Al0.54Si0.46O1.216N0.343 glass by an ML model of a learned potential => density 2.74 g/cm³
Ge23Si29Se48 glass by an ML model of a learned potential => density 3.72 g/cm³
As9Sb13Se78 glass by an ML model of a learned potential => density 4.56 g/cm³
Si₁₇.₁Al₁₇.₁Ta₄.₇O₄₀.₃N₂₀.₈ glass by an ML model of a learned potential => density 3.62 g/cm³
91.3SiO2·8.7La2O3 glass by an ML model of a learned potential => density 2.84 g/cm³
Si0.59Sc0.3Ti0.11O1.368N0.321 glass by an ML model of a learned potential => density 2.94 g/cm³
amorphous Si54Ir25La21 oxide by an ML model of a learned potential => density 4.04 g/cm³
amorphous Sr48Si35Sc17 oxynitride with 32% N by an ML model of a learned potential => density 3.84 g/cm³